# Learned estimates of DFT results for materials that may not exist

ML-r2SCAN with spin–orbit coupling predicts that Ba₆NP₂Cl₃ in C2/m has an energy separation of the spin-split conduction bands of 0.0 meV.
ML-r2SCAN with spin–orbit coupling gives KTl₂Br₃ in I4/mmm an energy separation of the spin-split conduction bands of 0.0 meV.
ML-r2SCAN with spin–orbit coupling gives SrAcTcN₄ in P1 an energy separation of the spin-split conduction bands of 2.4 meV.
ML-r2SCAN with spin–orbit coupling predicts that C₆H₆AlClF₄O₄ in P1̄ has an energy separation of the spin-split conduction bands of 0.0 meV.
ML-r2SCAN with spin–orbit coupling predicts that BaGeTe₃ in I4/m has an energy separation of the spin-split conduction bands of 0.0 meV.
ML-r2SCAN with spin–orbit coupling predicts that C₁₄H₁₄Ca in Cc has an energy separation of the spin-split conduction bands of 0.0 meV.
ML-r2SCAN with spin–orbit coupling predicts that Cs7HClF5 in C2 has an energy separation of the spin-split conduction bands of 0.0 meV.
ML-r2SCAN with spin–orbit coupling predicts that C₁₉H₁₆AuClLi₂ in Cc has an energy separation of the spin-split conduction bands of 0.2 meV.
ML-r2SCAN with spin–orbit coupling gives TlAlSe₄ in I4₁/a an energy separation of the spin-split conduction bands of 0.0 meV.
ML-r2SCAN with spin–orbit coupling gives K4GeSiSe6 in P1 an energy separation of the spin-split conduction bands of 0.2 meV.
ML-r2SCAN with spin–orbit coupling predicts that PO2 in Pc has an energy separation of the spin-split conduction bands of 0.2 meV.
ML-r2SCAN with spin–orbit coupling predicts that double perovskite Ba₂NaReO₆ has an energy separation of the spin-split conduction bands of 0.0 meV.
ML-r2SCAN with spin–orbit coupling gives LaO2 in C2/c an energy separation of the spin-split conduction bands of 0.0 meV.
ML-r2SCAN with spin–orbit coupling predicts that KGa₃S₅ in C2/m has an energy separation of the spin-split conduction bands of 0.0 meV.
ML-r2SCAN with spin–orbit coupling predicts that NaRbBr₂ in Ima2 has an energy separation of the spin-split conduction bands of 0.0 meV.
ML-r2SCAN with spin–orbit coupling predicts that Ca9O2F14 in P-3 has an energy separation of the spin-split conduction bands of 0.0 meV.
ML-r2SCAN with spin–orbit coupling predicts that CsCdP in Pnma has an energy separation of the spin-split conduction bands of 0.0 meV.
ML-r2SCAN with spin–orbit coupling predicts that MgAl8Sn3Te16 in I-4 has an energy separation of the spin-split conduction bands of 6.7 meV.
ML-r2SCAN with spin–orbit coupling gives Ba₃Al₁₀TiO₂₀ in C2/m an energy separation of the spin-split conduction bands of 0.0 meV.
ML-r2SCAN with spin–orbit coupling predicts that K₂LiBS₃ in C2 has an energy separation of the spin-split conduction bands of 0.1 meV.
ML-r2SCAN with spin–orbit coupling gives H₈C₁₂BrClO in P6₃/mmc an energy separation of the spin-split conduction bands of 0.0 meV.
ML-r2SCAN with spin–orbit coupling predicts that Si₁₁H₁₁N₅O₅ in P1̄ has an energy separation of the spin-split conduction bands of 0.0 meV.
ML-r2SCAN with spin–orbit coupling predicts that RbCuHfSe₃ in Pmmn has an energy separation of the spin-split conduction bands of 0.0 meV.
ML-r2SCAN with spin–orbit coupling gives Ba₃As₂Se₇ in C2/m an energy separation of the spin-split conduction bands of 0.0 meV.